Estimated by a model fitted to DFT

With ML-estimated HSE06, we obtain for a Ni-for-Ga substitution neighboring an Al-for-Ga substitution (NiGa–AlGa) in GaAs (gallium(III) arsenide) a binding energy (positive if they attract) (Al_Ga(0) + Ni_Ga(-1) → Al_Ga–Ni_Ga(-1)) of -0.02 eV.
Calculations on vacancy-assisted diffusion of substitutional Sc on Si sites in 4H-silicon carbide (charge state +3) with ML-estimated HSE06 yield a migration barrier of 4.91 eV.
Calculations on H in an interstitial position neighboring a Ca-for-In substitution (Hᵢ–Ca_In) in bixbyite indium sesquioxide in Ia3̄ with ML-estimated HSE06 yield a binding energy (positive if they attract) (Ca_In(0) + H_i(+1) → Ca_In–H_i(+1)) of 0.46 eV.
With ML-predicted r2SCAN, we obtain for vacancy-assisted diffusion of substitutional Ta on Al sites in corundum aluminium oxide (charge state -1) a migration barrier of 2.75 eV.
With surrogate HSE06, we obtain for Nb on Ge's site next to interstitial Ni in alpha-quartz GeO2 in P3121 a binding energy (positive if they attract) (Nb_Ge(+1) + Ni_i(0) → Nb_Ge–Ni_i(+1)) of 0.23 eV.
Calculations on diffusion of interstitial Cu in tetragonal strontium titanium oxide (charge state +3) with ML-r2SCAN yield a migration barrier of 1.8 eV.
With ML-estimated r2SCAN, we obtain for diffusion of interstitial Ru in monoclinic hafnium dioxide (charge state +2) a migration barrier of 3.73 eV.
With ML-estimated HSE06, we obtain for Sc on Mg's site next to interstitial Co in MgO in Fm-3m a binding energy (positive if they attract) (Fermi level at the valence band's top) of -1.51 eV.
With surrogate HSE06, we obtain for a missing In atom neighboring a missing Ga atom (VIn–VGa) in CuAu-I ordered GaInAs₂ (alloy with ordered site occupancy) (remark: shallow levels aren't counted) a transition level above valence band (-1/-2) of 0.42 eV.
Calculations on Li in an interstitial position neighboring an Y-for-Si substitution (Liᵢ–Y_Si) in α-quartz silicon dioxide in P3₂21 with surrogate HSE06 (remark: shallow levels aren't counted) yield a transition level above valence band (+1/0) of 1.15 eV.
With ML-HSE06, we obtain for a Sc-for-Hf substitution neighboring a S-for-O substitution (ScHf–SO) in monoclinic HfZrO₄ (HZO) in Pc (alloy with ordered site occupancy) a binding energy (positive if they attract) (S_O(+2) + Sc_Hf(-1) → S_O–Sc_Hf(+1)) of 0.8 eV.
With ML-HSE06, we obtain for a Pd substitutional neighboring an Au substitutional (PdSi–AuSi) in Si (silicon) a binding energy (positive if they attract) (between neutral defects) of 1.51 eV.
Calculations on Ni in an interstitial position neighboring a Mg-for-Ge substitution (Niᵢ–Mg_Ge) in zincblende SiGe in F4̄3m (alloy with ordered site occupancy) with ML-predicted HSE06 yield a binding energy (positive if they attract) (between neutral defects) of 1.16 eV.
Calculations on a Zn substitutional neighboring a Ni substitutional (ZnGe–NiGe) in Ge (germanium) with ML-estimated HSE06 yield a binding energy (positive if they attract) (Fermi level at mid-gap) of 0.21 eV.
Calculations on O on N's site next to interstitial Li in wurtzite GaN in P63mc with ML-HSE06 yield a binding energy (positive if they attract) (between neutral defects) of -0.33 eV.
Calculations on Cr in an interstitial position neighboring a missing Al atom (Crᵢ–v_Al) in AlN (aluminum nitride) with surrogate HSE06 (remark: shallow levels aren't counted) yield a transition level above valence band (+1/0) of 1.62 eV.
Calculations on Cr in an interstitial position neighboring a Be-for-Sn substitution (Crᵢ–Be_Sn) in rutile stannic oxide in P4₂/mnm with surrogate HSE06 (remark: shallow levels aren't counted) yield a transition level above valence band (+2/+1) of 0.61 eV.
Calculations on vacancy-assisted diffusion of substitutional Ge on Zn sites in ZnTe (zinc telluride) (charge state 0) with surrogate r2SCAN yield a migration barrier of 1.61 eV.
Calculations on Si on the N site neighboring an In-for-Si substitution (SiN–InSi) in beta-silicon nitride with ML-predicted HSE06 yield a binding energy (positive if they attract) (Fermi level at mid-gap) of 0.75 eV.
Calculations on a missing O atom neighboring a Mg-for-Y substitution (VO–MgY) in C-type yttrium(III) oxide with ML-estimated HSE06 (remark: shallow levels aren't counted) yield a transition level above valence band (0/-1) of 4.72 eV.
With estimated r2SCAN, we obtain for vacancy-assisted diffusion of substitutional Fe on Zn sites in ZnSe (zinc(II) selenide) (charge state +1) a migration barrier of 1.62 eV.
With ML-estimated HSE06, we obtain for Cl on N's site next to a vacancy of N in BN in F-43m a binding energy (positive if they attract) (Fermi level at the valence band's top) of -2.26 eV.
Calculations on diffusion of interstitial Ta in tetragonal stannous oxide (charge state +5) with ML-estimated HSE06 yield a migration barrier of 1.38 eV.
With surrogate HSE06, we obtain for Sc on La's site next to Si on O's site in hexagonal La2O3 in P-3m1 (remark: shallow levels aren't counted) a transition level above valence band (-1/-2) of 3.75 eV.